Surrogate-model predictions

With ML-estimated r²SCAN+rVV10, we obtain for Ibam Ti6Ge5(010) on Pm-3m YMg(110) a work of separation of 2.45 J/m². With ML-estimated r²SCAN+rVV10, we obtain for orthorhombic lanthanum chromite (100) grown on tetragonal magnesium fluoride (110) a work of separation of 0.86 J/m². Calculations on hexagonal lithium peroxide (0001) grown on monoclinic zinc metasilicate (100) with ML-estimated r²SCAN+rVV10 yield a work of separation of 2.23 J/m². With ML-estimated r²SCAN+rVV10, we obtain for fluorite-type nickel disilicide (110) grown on tetragonal Y2BiO2(001) a work of separation of 2.6 J/m². Calculations on tetragonal tantalum phosphide (001) grown on rhombohedral aluminum fluoride (10-14) with ML-estimated r²SCAN+rVV10 (remark: this method failed a lab check: work of separation) yield a work of separation of 1.39 J/m². With ML-estimated r²SCAN+rVV10, we obtain for cubic LuMg(100) grown on hexagonal Nb3Se4(10-10) a work of separation of 2.03 J/m². With ML-estimated r²SCAN+rVV10, we obtain for rhombohedral antimony(0001) grown on cubic Ni3Ge(111) a work of separation of 1.51 J/m². Calculations on trigonal silver subfluoride (10-10) grown on tetragonal tantalum dioxide (101) with ML-estimated r²SCAN+rVV10 yield a work of separation of 2.01 J/m². Calculations on CuZn(110) deposited on thorium dioxide (111) with ML-estimated r²SCAN+rVV10 (remark: this method failed a lab check: a work of adhesion's change between two substrates) yield a work of separation of 0.76 J/m². With ML-estimated r²SCAN+rVV10, we obtain for Pmmn Cu3Sn(100) on P42/mnm SnO2(101) (remark: this method failed a lab check: work of separation) a work of separation of 1.67 J/m². With ML-estimated r²SCAN+rVV10, we obtain for hexagonal thulium(0001) grown on rhombohedral RbPrSe2(10-14) (remark: this method failed a lab check: work of separation) a work of separation of 1.16 J/m². With ML-estimated r²SCAN+rVV10, we obtain for palladium(111) deposited on molybdenum monoboride (110) (remark: this method has passed no lab check, and failed one on pairs that react) a work of separation of 4 J/m².